Surrogate-model predictions for materials that may not exist (not calculations).

We ran ML-HSE06 with spin–orbit coupling on the AlP–In0.375Al0.625As0.4375P0.5625 heterointerface grown on GaP0.9375Sb0.0625(001) (remark: this method failed a lab check) and found that its hole barrier from the first layer into the second is -0.70 eV.
When AgRbS3U (space group P2_1/m) is calculated with ML-r2SCAN+rVV10, the hole mass is 4.2 m_e.
We ran an ML model of the study of adsorption in HSE06+D4 (starting from r2SCAN+rVV10's structures) on the (001) facet of AgGaP2Se6 (space group C2) and found that its adsorption energy of S by HSE06+D4 is 0.87 eV.
When La3Ti2FeB2O12 (space group P21) is calculated with ML-r2SCAN+U and HSE06, the electronic permittivity is 4.34.
When the Sb_Sn defect in Ba2O4Sn (space group Cmmm) is calculated with ML-r2SCAN with HSE06 band edges (remark: further charges may be stable), the transition level above valence band (+1/0) is 3.61 eV.
When RuS7Tl2 (space group P4cc) is calculated with ML-r²SCAN, the hole mass is 1.97 m_e.
We ran ML-r2SCAN with HSE06's shift on amorphous Ti14Y31Te55 (remark: a learned potential made the glass; this method failed a lab check) and found that its estimated Tauc gap is 1.83 eV.
When Cu2LaScTe4 (space group P3m1) is calculated with ML-r2SCAN+rVV10, the bulk modulus is 56 GPa.
When the H_i defect in GeHgLi2S3Se (space group Cm) (defect formation energy minimized over growth conditions) is calculated with ML-r2SCAN with HSE06 band edges (remark: further charges may be stable), the formation energy with Fermi level in mid gap is 0.95 eV.
We ran ML-r2SCAN+rVV10 on Ca2O4Rb (space group I4/mmm) and found that its shear modulus is 30.4 GPa.
We ran ML-HSE06 on NbO5V (space group P2_1/c) and found that its electronic permittivity is 4.44.
When a-Si0.66Sc0.34Ox is calculated with ML-r²SCAN (remark: a learned potential made the glass), the formation energy is -3.14 eV/atom.
We ran ML-r2SCAN on a learned potential's paths on O migration by the vacancy mechanism in Cs2NaAs3O9 (space group P21/c) (charge: -2, path: the easiest) and found that its migration barrier is 0.65 eV.
When a Zr (10-10) [P6_3/mmc]/NbSe2 (0001) [P6_3/mmc] stack is calculated with ML-r2SCAN+rVV10 (remark: this method failed a lab check), the work of separation is 2.90 J/m².
When SrMn2P2 (space group P-3m1) is calculated with ML-r2SCAN+rVV10 and HSE06, the static dielectric constant is 13.4.
When the H_i defect in GeMgP2 (space group I-42d) (defect formation energy minimized over growth conditions) is calculated with ML-r2SCAN with HSE06 band edges (remark: further charges may be stable), the formation energy with Fermi level in mid gap is 1.53 eV.